Estimated by a model fitted to DFT

ML-r²SCAN+rVV10 predicts that Lu (10-11) grown on Hf2S (0001) has a work of separation of 3.51 J m-2.
ML-r²SCAN+rVV10 predicts that IrAs3 (110) grown on Cu2HgSiTe4 (110) has a work of separation of 1.8 J m-2.
ML-r²SCAN+rVV10 gives the interface between Os (0001) and Ca-terminated CaSnO3 (010) (remark: this method failed a lab check: a work of adhesion's change between two substrates) a work of separation of 1.03 J m-2.
ML-r²SCAN+rVV10 predicts that monoclinic MoO2 (010) grown on ScNi2 (111) has a work of separation of 3.24 J m-2.
ML-r²SCAN+rVV10 gives I4/mmm Hf3Te2(001) on Im-3m Nb(100) a work of separation of 1.62 J m-2.
ML-r²SCAN+rVV10 predicts that Ru (0001) grown on HoMg (100) has a work of separation of 3.6 J m-2.
ML-r²SCAN+rVV10 gives Gd2BiO2 (001) grown on Nb3Te4 (10-10) a work of separation of 1.75 J m-2.
ML-r²SCAN+rVV10 predicts that Ga2Te5 (121) grown on SiSe2 (010) has a work of separation of 0.19 J m-2.
ML-r²SCAN+rVV10 predicts that NbSi2 (10-10) grown on hexagonal La (0001) has a work of separation of 3.01 J m-2.
ML-r²SCAN+rVV10 gives Pnma YCrO3(110) on P4/mbm RbAlF4(100) a work of separation of 0.95 J m-2.
ML-r²SCAN+rVV10 predicts that BaPdS2 (110) grown on SrBi2Ta2O9 (110) has a work of separation of 0.88 J m-2.
ML-r²SCAN+rVV10 gives PaAs (100) grown on MoP (0001) a work of separation of 3.94 J m-2.
ML-r²SCAN+rVV10 predicts that Cd(0001) on WSi2(110) (molybdenum disilicide structure) (remark: this method has passed no lab check, and failed one on pairs that react) has a work of separation of 1.54 J m-2.
ML-r²SCAN+rVV10 gives Ag2BaGeS4 (001) grown on PbTe (110) a work of separation of 0.5 J m-2.
ML-r²SCAN+rVV10 gives Fe (100) grown on Y3Ge4 (001) a work of separation of 2.9 J m-2.
ML-r²SCAN+rVV10 gives VH2 (111) grown on Ar (111) (remark: this method failed a lab check: work of separation) a work of separation of 0.17 J m-2.
ML-r²SCAN+rVV10 gives InAs (100) grown on AlSb (110) a work of separation of 0.89 J m-2.
ML-r²SCAN+rVV10 predicts that Fm-3m PtIn2(110) on P42/mnm MnF2(110) (remark: this method failed a lab check: work of separation) has a work of separation of 0.63 J m-2.
ML-r²SCAN+rVV10 gives F-43m GaN(110) on Fm-3m NaF(100) a work of separation of 0.49 J m-2.
ML-r²SCAN+rVV10 predicts that Cu (100) grown on RbTbSe2 (0001) (remark: this method failed a lab check: work of separation) has a work of separation of 0.43 J m-2.
ML-r²SCAN+rVV10 gives Ga (100) grown on Nb (110) a work of separation of 3.46 J m-2.
ML-r²SCAN+rVV10 predicts that the interface between Ru (0001) and HfSiO4 (100) (remark: this method failed a lab check: a work of adhesion's change between two substrates) has a work of separation of 0.99 J m-2.
ML-r²SCAN+rVV10 predicts that Ti6Ge5 (010) grown on LuRh2 (100) has a work of separation of 3.89 J m-2.
ML-r²SCAN+rVV10 gives LuMg (110) grown on TiSi (110) a work of separation of 2.77 J m-2.
ML-r²SCAN+rVV10 predicts that I4/mcm Hf2Ge(112) on Pm-3m TbZn(100) has a work of separation of 3.08 J m-2.
ML-r²SCAN+rVV10 predicts that NiSb (10-10) grown on LaPd3 (100) has a work of separation of 2.62 J m-2.
ML-r²SCAN+rVV10 predicts that TiSe2 (0001) grown on TiSi2 (001) (Fddd) has a work of separation of 1 J m-2.
ML-r²SCAN+rVV10 gives Co2FeAl (100) grown on ScPt (111) a work of separation of 3.5 J m-2.
ML-r²SCAN+rVV10 gives Fd-3m Si(111) on Pbam Ca2SnO4(010) a work of separation of 2.58 J m-2.
ML-r²SCAN+rVV10 gives ZrNi3 (0001) grown on Mo2B (101) a work of separation of 4.47 J m-2.
ML-r²SCAN+rVV10 predicts that Fm-3m Ag(110) on P63mc CuI(11-20) (remark: this method failed a lab check: work of separation) has a work of separation of 0.73 J m-2.
ML-r²SCAN+rVV10 predicts that BaMoO3 (100) grown on LiAlSi (110) (remark: this method failed a lab check: work of separation) has a work of separation of 1.62 J m-2.